Surrogate-model predictions for known or invented materials (not simulated directly)

When CoFeP2 (Pmn21) is calculated with ML-r²SCAN, the shear modulus of elasticity is 143 GPa.
When Ni2SrP2 (I4/mmm) is calculated with ML-r²SCAN, the shear modulus of elasticity is 47.0 GPa.
We ran ML-r²SCAN on ZnIr3Ga2 (P4/mmm) and found that its shear modulus of elasticity is 101 GPa.
When SrH3EuO7S (P43) is calculated with ML-r²SCAN+rVV10, the shear modulus of elasticity is 33.5 GPa.
We ran ML-PBEsol on Ti5CN3 (R3) and found that its shear modulus of elasticity is 150 GPa.
When CuY2Sb4 (P-4m2) is calculated with ML-r²SCAN+rVV10, the shear modulus of elasticity is 36.0 GPa.
When Au2InAcSe4 (P1) is calculated with ML-r²SCAN+rVV10, the shear modulus of elasticity is 12.7 GPa.
When Ga3NiRh2 (P-3m1) is calculated with ML-r²SCAN, the shear modulus of elasticity is 46.8 GPa.
When Dy2Zr4Mn6Ga6N3 (Pm) is calculated with ML-r²SCAN, the shear modulus of elasticity is 76 GPa.
We ran ML-r²SCAN+rVV10 on Sr2GeSe4 (P21) and found that its shear modulus of elasticity is 16.8 GPa.
We ran ML-r²SCAN on Pt4HfSc3 (Pmmm) and found that its shear modulus of elasticity is 43.8 GPa.
We ran ML-r²SCAN on Ca3Co5In2Si5 (Imm2) and found that its shear modulus of elasticity is 61 GPa.
We ran ML-r²SCAN+U on VZnO3 (P-1) and found that its shear modulus of elasticity is 55 GPa.
We ran ML-r²SCAN on ScYCa3N4 (P21/m) and found that its shear modulus of elasticity is 45.9 GPa.
We ran ML-r²SCAN on Al2In2Ba (I4/mmm) and found that its shear modulus of elasticity is 30.6 GPa.
When Ac4La (R-3m) is calculated with ML-r²SCAN, the shear modulus of elasticity is 13.1 GPa.